Estimated by a model fitted to DFT

We ran ML-estimated HSE06 on the Cr_{i}-Li_{i} associate in monoclinic hafnium dioxide (remark: shallow levels aren't counted) and found that its (5+/4+) thermodynamic transition level above the valence band edge is 0.97 eV.